Surrogate-model predictions

Compound & System & Theory & Binding energy (positive if they attract) (Fermi level at the valence band's top) [eV] \\
\hline
4H-SiC & Bi on Si's site next to a vacancy of Si & estimated HSE06 & 0.54 \\